Estimated by a model fitted to DFT

{"compound": "cubic NiSi2 (111)/cubic CaTe (100)", "method": "estimated r2SCAN+rVV10", "remark": "this method failed a lab check: work of separation", "work of separation per unit area [J/m²]": 0.6}
{"compound": "hexagonal Hf (0001)/cubic ScPd3 (110)", "method": "estimated r2SCAN+rVV10", "work of separation per unit area [J/m²]": 4.7}
{"compound": "orthorhombic Mo2C (010)/tetragonal Ca4As2O (103)", "method": "estimated r2SCAN+rVV10", "remark": "this method failed a lab check: work of separation", "work of separation per unit area [J/m²]": 2.3}
{"compound": "Pm-3m LuPd(100) on Fm-3m Co2MnGe(111)", "method": "estimated r2SCAN+rVV10", "work of separation per unit area [J/m²]": 4.2}
{"compound": "tetragonal Pt2Si (101)/cubic CuBr (111)A", "method": "estimated r2SCAN+rVV10", "remark": "this method failed a lab check: work of separation", "work of separation per unit area [J/m²]": 1.3}
{"compound": "cubic ZrRu (111)/cubic Pd13Te3 (111)", "method": "estimated r2SCAN+rVV10", "work of separation per unit area [J/m²]": 4.5}
{"compound": "trigonal ZrS2 (0001)/trigonal SnS2 (0001)", "method": "estimated r2SCAN+rVV10", "work of separation per unit area [J/m²]": 0.3}
{"compound": "Pm-3m HoHg(100) on Fm-3m LaMg3(110)", "method": "estimated r2SCAN+rVV10", "work of separation per unit area [J/m²]": 2.1}
{"compound": "hexagonal Pt2B (0001)/rhombohedral Ti8C5 (01-15)", "method": "estimated r2SCAN+rVV10", "work of separation per unit area [J/m²]": 4.3}
{"compound": "cubic Ni (100)/cubic CsF (100)", "method": "estimated r2SCAN+rVV10", "remark": "this method failed a lab check: work of separation", "work of separation per unit area [J/m²]": 0.3}
{"compound": "P6422 TaSi2(0001) on R3m MoS2(0001)", "method": "estimated r2SCAN+rVV10", "remark": "this method failed a lab check: work of separation", "work of separation per unit area [J/m²]": 0.7}
{"compound": "cubic Co2FeAl (111)/rhombohedral Th3N4 (0001)", "method": "estimated r2SCAN+rVV10", "remark": "this method failed a lab check: work of separation", "work of separation per unit area [J/m²]": 3.2}